Calculated results with some random noise added

Within approximate HSE06, a vacancy of Mg next to a vacancy of O in MgO (Fm-3m) is found to have an E<sub>bind</sub> (positive = bound) for (V<sub>Mg</sub>-V<sub>O</sub>)<sup>+</sup> formed from V<sub>Mg</sub><sup>-</sup> + V<sub>O</sub><sup>2+</sup> of 2.19 eV.
Migration of the La interstitial in rhombohedral LiTaO<sub>3</sub> (R3c, No. 161) (+3 charge state) was studied in approximate r2SCAN, where its migration energy in the (0 0 1) plane equals 4.73 eV.
Ge on Si's site next to O on C's site in 4H-SiC (P63mc) was studied in approximate HSE06, where its transition level ε(2+/+) measured from the VBM equals 1.72 eV.
Within approximate HSE06, the H interstitial paired with Ga incorporated on the Al sublattice in theta-Al<sub>2</sub>O<sub>3</sub> is found to have a transition level ε(+/-) measured from the VBM of 4.6 eV.
Within approximate r2SCAN, migration of the In interstitial in garnet Y<sub>3</sub>Al<sub>5</sub>O<sub>12</sub> (Ia-3d, No. 230) (+3 charge state) is found to have a migration barrier for 3D diffusion of 1.12 eV.
Within approximate HSE06, W incorporated on the In sublattice paired with Li incorporated on the Zn sublattice in monoclinic InGaZnO<sub>4</sub> (P2/m, No. 10) (atomically ordered alloy) is found to have a transition level ε(2+/+) measured from the VBM of 2.5 eV.
Within approximate r2SCAN, Ru-vacancy-assisted migration of Ru-site Mn in hcp Ru (P6<sub>3</sub>/mmc, No. 194) is found to have a migration barrier for 3D diffusion of 1.86 eV.
A vacancy on the Ga sublattice paired with Be incorporated on the Ga sublattice in beta-Ga<sub>2</sub>O<sub>3</sub> was studied in approximate HSE06 (remark: Be_Ga–v_Ga(0) can rearrange into a lower defect; Be_Ga–v_Ga can rearrange into a lower defect; v_Ga can rearrange into a lower defect), where its E<sub>bind</sub> (positive = bound) for neutral defects equals 1.09 eV.
Migration of the Sn interstitial in bixbyite Sc<sub>2</sub>O<sub>3</sub> (Ia-3, No. 206) (neutral) was studied in approximate HSE06, where its migration barrier for 3D diffusion equals 1.9 eV.
Within approximate HSE06, O incorporated on the N sublattice paired with B incorporated on the Si sublattice in β-Si<sub>3</sub>N<sub>4</sub> is found to have a transition level ε(0/2-) measured down from the CBM of 1.04 eV.
Within approximate r2SCAN, migration of the S interstitial in rutile GeO<sub>2</sub> (P4<sub>2</sub>/mnm, No. 136) (neutral) is found to have an E<sub>m</sub> along [0 0 1] of 0.21 eV.
The F interstitial paired with Sc incorporated on the Ga sublattice in wurtzite GaN was studied in approximate HSE06 (remark: Sc_Ga–F_i(+1) can rearrange into a lower defect; Sc_Ga–F_i can rearrange into a lower defect; the host may rearrange around Sc_Ga–F_i(+1); F_i can rearrange into a lower defect), where its E<sub>bind</sub> (positive = bound) for (Sc<sub>Ga</sub>-F<sub>i</sub>)<sup>+</sup> formed from Sc<sub>Ga</sub><sup>0</sup> + F<sub>i</sub><sup>+</sup> equals 0.37 eV.
Within approximate r2SCAN, Ni-vacancy-assisted migration of Ni-site Ta in fcc Ni (Fm-3m, No. 225) is found to have a migration barrier for 3D diffusion of 1.53 eV.
Within approximate HSE06, a vacancy on the Sn sublattice paired with a vacancy on the Sn sublattice in α-SnO (remark: the host may rearrange around v_Sn–v_Sn(-2); v_Sn–v_Sn(-4) may not be converged) is found to have a transition level ε(2-/4-) measured from the VBM of 0.39 eV.
Within approximate HSE06, the H interstitial paired with C incorporated on the S sublattice in 2H-MoS<sub>2</sub> (P6<sub>3</sub>/mmc, No. 194) is found to have an E<sub>bind</sub> (positive = bound) for (C<sub>S</sub>-H<sub>i</sub>)<sup>-</sup> formed from C<sub>S</sub><sup>-</sup> + H<sub>i</sub><sup>0</sup> of 3.77 eV.
F on O's site next to a vacancy of O in hexagonal La2O3 (P-3m1) was studied in approximate HSE06, where its E<sub>bind</sub> (positive = bound) for E<sub>F</sub> at the CBM equals 0.45 eV.
Within approximate HSE06, a vacancy on the Si sublattice paired with an O-on-N antisite defect in sinoite (Si<sub>2</sub>N<sub>2</sub>O) (remark: O_N–v_Si can rearrange into a lower defect; v_Si can rearrange into a lower defect) is found to have an E<sub>bind</sub> (positive = bound) for (O<sub>N</sub>-V<sub>Si</sub>)<sup>+</sup> formed from O<sub>N</sub><sup>+</sup> + V<sub>Si</sub><sup>0</sup> of 1.63 eV.
The N interstitial paired with Ta incorporated on the Hf sublattice in monoclinic HfO<sub>2</sub> (P2<sub>1</sub>/c, No. 14) was studied in approximate HSE06 (remark: Ta_Hf–N_i can rearrange into a lower defect; N_i(-3) can rearrange into a lower defect; the host may rearrange around N_i(-3); N_i can rearrange into a lower defect), where its E<sub>bind</sub> (positive = bound) for (Ta<sub>Hf</sub>-N<sub>i</sub>)<sup>4-</sup> formed from Ta<sub>Hf</sub><sup>-</sup> + N<sub>i</sub><sup>3-</sup> equals 0.06 eV.
Within approximate r2SCAN, Br migration by the interstitial mechanism in BN (F-43m) (zinc-blende, charge -1) is found to have a migration barrier for 3D diffusion of 4.47 eV.
Migration of the F interstitial in rhombohedral LaAlO<sub>3</sub> (R-3c, No. 167) (+1 charge state) was studied in approximate r2SCAN (remark: r2SCAN's barrier changed by +0.34 eV from the smaller supercell to the larger, so it may not be converged in the cell's size; At the highest saddle the closed shell isn't the lowest electronic state), where its migration energy in the (0 0 1) plane equals 2.63 eV.
Within approximate HSE06, As on Si's site next to P on Si's site in α-quartz SiO2 (P3221) (remark: the host may rearrange around As_Si–P_Si(-2)) is found to have an E<sub>bind</sub> (positive = bound) for E<sub>F</sub> at the CBM of 0.18 eV.
Within approximate r2SCAN, migration of the Ru interstitial in bulk 2H-WSe<sub>2</sub> (P6<sub>3</sub>/mmc, No. 194) (neutral, unpaired electrons: 2) is found to have a migration energy in the (0 0 1) plane of 0.84 eV.
Within approximate r2SCAN, migration of the Au interstitial in diamond-cubic Ge (Fd-3m, No. 227) (+1 charge state) is found to have a migration barrier for 3D diffusion of 0.18 eV.
Within approximate HSE06, a substitutional Bi atom paired with a substitutional B atom in diamond cubic Si (Fd-3m, No. 227) is found to have an E<sub>bind</sub> (positive = bound) for (B<sub>Si</sub>-Bi<sub>Si</sub>)<sup>0</sup> formed from B<sub>Si</sub><sup>-</sup> + Bi<sub>Si</sub><sup>+</sup> of 0.09 eV.
Migration of the Ta interstitial in ordered ferroelectric HfZrO<sub>4</sub> (Pc, No. 7) (+5 charge state) was studied in approximate r2SCAN (remark: The r2SCAN search in the smaller supercell gave a path whose top lies 0.3 eV above this path's highest saddle in that same cell; r2SCAN's barrier changed by -0.65 eV from the smaller supercell to the larger, so it may not be converged in the cell's size), where its E<sub>m</sub> along [1 0 -1] equals 2.72 eV.
Within approximate r2SCAN, B-vacancy-assisted migration of B-site Mg in zinc-blende BAs (F-43m, No. 216) (-4 charge state) (remark: The guest and the vacancy have formal charges of one sign, so they may repel, and be kept together only by the definition; The r2SCAN search in 216 sites also met a path whose top is at only about 3.3 eV; The program warned of excitonic_instability at the lowest form or on the highest hop, so an electronic state may not be the lowest; At the highest saddle the closed shell isn't the lowest electronic state; In r2SCAN a state with 2 unpaired electrons is lower at the lowest form or the saddle, and no path was calculated in it) is found to have a migration barrier for 3D diffusion of 3.77 eV.
Within approximate HSE06, Cl on Se's site next to a vacancy of Se in zinc-blende ZnSe (F-43m) (remark: the host may rearrange around Cl_Se–v_Se(+1)) is found to have an E<sub>bind</sub> (positive = bound) for (Cl<sub>Se</sub>-V<sub>Se</sub>)<sup>+</sup> formed from Cl<sub>Se</sub><sup>+</sup> + V<sub>Se</sub><sup>0</sup> of 0.69 eV.
Within approximate r2SCAN, As-vacancy-assisted migration of As-site Te in ordered zinc-blende InGaAs<sub>2</sub> (P-4m2, No. 115) (+2 charge state) (remark: The guest and the vacancy have formal charges of one sign, so they may repel, and be kept together only by the definition; In r2SCAN, at the highest saddle, a mostly filled level lies 0.22 eV above the host's conduction edge, so with that method's gap the defect may not hold this charge there) is found to have a migration energy in the (0 0 1) plane of 2.31 eV.
Within approximate HSE06, a vacancy on the Hf sublattice paired with F incorporated on the O sublattice in hafnon (HfSiO<sub>4</sub>) is found to have an E<sub>bind</sub> (positive = bound) for neutral defects of 6.02 eV.
Al-vacancy-assisted migration of Al-site Be in zinc-blende AlAs (F-43m, No. 216) (-4 charge state) was studied in approximate r2SCAN (remark: The guest and the vacancy have formal charges of one sign, so they may repel, and be kept together only by the definition), where its migration barrier for 3D diffusion equals 1.51 eV.
Within approximate HSE06, Hf incorporated on the Al sublattice paired with C incorporated on the N sublattice in wurtzite AlN (P6<sub>3</sub>mc, No. 186) is found to have an E<sub>bind</sub> (positive = bound) for (C<sub>N</sub>-Hf<sub>Al</sub>)<sup>+</sup> formed from C<sub>N</sub><sup>0</sup> + Hf<sub>Al</sub><sup>+</sup> of 0.41 eV.
Within approximate HSE06, B on C's site next to P on C's site in C (Fd-3m) is found to have an E<sub>bind</sub> (positive = bound) for (B<sub>C</sub>-P<sub>C</sub>)<sup>0</sup> formed from B<sub>C</sub><sup>-</sup> + P<sub>C</sub><sup>+</sup> of 0.66 eV.